| crystal | space group | system | theory | result |
|---|---|---|---|---|
| Al2 S4 W1 | P-42m | - | ML-r2SCAN+rVV10 | effective hole mass along the crystallographic c axis 4 m₀ |
| Br1 Cl1 Gd1 H1(0001) slab | P-3m1 | from the bulk band edges | ML-DFT-HSE06 | CBM depth below vacuum 3.1 eV |